Machine-learning estimates, not calculations

| compound | system | method | binding energy for Ca_Zr(0) + Be_i(+2) → Ca_Zr–Be_i(+2) [eV] |
|---|---|---|---|
| m-ZrO2 | Ca on Zr's site next to interstitial Be | estimated HSE06 | 0.41 |